ML-r²SCAN+rVV10 gives the lanthanum(111)/Al-terminated Nb2AlC(0001) interface (remark: this method failed a lab check) a reversible work per unit area to separate the interface into two free surfaces of 2.58 J m⁻².
ML-DFT-r2SCAN gives KTlO2 in P4/nmm a shear modulus of 25.3 GPa.
ML-DFT-r2SCAN predicts that a (101)-oriented surface of CsAtF2 in P4/mmm has an ionization potential (IP) of 5.33 eV.
ML-DFT-r2SCAN gives CaPtInSn in R3m a shear modulus of 32.5 GPa.
ML-HSE06 with spin-orbit coupling where it matters, over all directions predicts that Sr7Ca7Pm2Sn7O31 in P2/m has an electron effective mass m* of 0.43 m_e.
an ML model of a dielectric-dependent hybrid with spin–orbit coupling predicts that the interface of YLuO3 with Pb0.5Sr0.5TiO3, strained to GdScO3 (001) (remark: this method failed a lab check) has a valence band lineup (YLuO3 measured from Sr0.5Pb0.5TiO3) of -0.51 eV.
ML-DFT-r2SCAN predicts that InGaP2(001) contacted by titanium nitride has a specific interfacial energy of 1.54 J m⁻².
ML-DFT-HSE06 predicts that substitutional Zr on the O site (Zr_O) in Y2W3O12 (yttrium tungstate) in Pbcn (remark: further charges may be stable) has a (+/0) CTL above the VBM of 4.46 eV.
ML-r²SCAN+rVV10 predicts that magnesium(10-10) deposited on CaPdF6(01-12) (remark: this method failed a lab check) has a work per unit area to separate the interface into two free surfaces of 6.00 J m⁻².
ML-DFT-HSE06 gives MgGa2TiO6 in P3m1 an estimated electronic band gap of 4.52 eV.
ML-DFT-r2SCAN gives the (110) surface of HgF2 in P42/mnm an ionization potential (IP) of 8.11 eV.
ML-DFT-HSE06 gives ErY2CuO6 in Pmm2 (remark: 4f levels left out) an estimated electronic band gap of 2.15 eV.